compound  space group  theory  highest LO frequency of the IR-active modes [cm-1]
Ba<sub>2</sub>Ir(OH)<sub>8</sub>  P2<sub>1</sub>/c, monoclinic  ML-r2SCAN and HSE06  3675